Output of a DFT surrogate for materials that may not exist:

When Rb2CdCl3 (Pnma) is calculated with ML-r2SCAN+rVV10 (remark: without LO-TO splitting), the top optical phonon is 240 cm-1.
We ran ML-r2SCAN+U on HfTiTl4W6O24 (P-1) (at 300 K) and found that its isotopically pure lattice thermal conductivity is 0.73 W/(m K).